Estimated by a model fitted to DFT

fcc Pd(100) on a tetragonal V₃B₂(110) substrate; surrogate r2SCAN+rVV10; work of separation (WoS): 5.23 J m-2
antiperovskite Ti₃AlC(100) on a hexagonal MoN(101̄0) substrate; surrogate r2SCAN+rVV10; work of separation (WoS): 4.61 J m-2